However they are worded, all statements below give machine-learned estimates of the named method's results, not calculations or measurements. Some random noise has been added.

Estimated r2SCAN+rVV10 relaxed adhesion energy (work per area to split the interface, minimized over which surface keeps the impurity) for the niobium (110)/TiAl-terminated Ti3AlC (111) boundary decorated with 1/4 ML of carbon (remark: this method has passed no lab check, and failed one on pairs that react): 5.2 J m⁻².
Property: relaxed adhesion energy (work per area to split the interface, minimized over which surface keeps the impurity); system: α-cristobalite-type silica (111) covered first with sulfur at a coverage of 0.80 ML and then with tungsten (110) (remark: this method failed a lab check: a work of adhesion's change between two substrates); estimated r2SCAN+rVV10 value: about 0.39 J m⁻².
System: the platinum (001)-on-Pd-terminated PdCoO2 (0001) interface carrying 3.6 nitrogen atoms per square nanometre (remark: this method has passed no lab check, and failed one on pairs that react); functional: estimated r2SCAN+rVV10; work of separation (relaxed separated slabs minus the joined interface, per unit area, with the impurity on its preferred side): 3.7 J m⁻².
Estimated interfacial work of separation for the tin (100)-on-yttrium hexaboride (111) interface carrying 0.42 ML of sulfur (remark: this method has passed no lab check, and failed one on pairs that react) (estimated r2SCAN+rVV10): 0.34 J m⁻².
For tantalum disilicide (11-21) coated with gold (111), with 8.7e14 chromium atoms per square centimetre at the boundary (remark: not checked against measurements), the estimated r2SCAN work of separation (relaxed separated slabs minus the joined interface, per unit area, with the impurity on its preferred side) is about 2.9 J m⁻².
Entry for an overlayer of hafnium (0001) on palladium silicide (11-21) with titanium at 1/4 monolayer coverage at the buried interface (remark: this method has passed no lab check, and failed one on pairs that react): estimated r2SCAN+rVV10 relaxed separation energy per unit area = 3.88 J m⁻².
The estimated r2SCAN+rVV10 number for the impurity-modified work of separation of the silver (111)/iridium oxide (100) boundary decorated with boron at a coverage of 1/3 ML (remark: this method has passed no lab check, and failed one on pairs that react) is about 0.8 J m⁻².
Our estimated r2SCAN+rVV10 estimate of the work of separation (relaxed, with the impurity staying on whichever surface gives the lower energy) for the tin (100)/molybdenum dioxide (100) stack with 8.2 atoms/nm² of chlorine between the layers (remark: this method has passed no lab check, and failed one on pairs that react) is 1.27 J m⁻².
According to estimated r2SCAN, the relaxed adhesion energy (work per area to split the interface, minimized over which surface keeps the impurity) for the palladium (111)-on-tetragonal zirconia-type zirconia (101) interface carrying carbon at 0.86 monolayer coverage (remark: not checked against measurements) equals about 0.2 J m⁻².
Estimated r2SCAN+rVV10 puts the work of separation for rhenium (0001) on yttrium orthovanadate (100) with a sheet density of 6.7e14 carbon atoms per cm² between them (remark: this method failed a lab check: a work of adhesion's change between two substrates) at about 0.9 J m⁻².
